Estimates from a network trained on simulations for known or invented materials (not calculations).

ML-r2SCAN+U gives CsNiAsO4 (Pnma) a spin-wave bandwidth of 8.6 meV.
ML-r2SCAN shifted to the HSE06 gap + spin-orbit coupling gives Ac3O4Br (P4/mmm) a photovoltaic efficiency limit of a 0.5 μm film from direct optical transitions of 0.1 %.
ML-r2SCAN shifted to the HSE06 gap gives LaTiNbO6 (P-31c, trigonal) a refractive index n (λ → ∞) of 2.12.
ML-r2SCAN with HSE06's shift predicts that Sn0.78In0.12Zn0.1O1.84 glass (remark: a learned potential made the glass; this method failed a lab check) has an optical constant n at 633 nm of 2.089.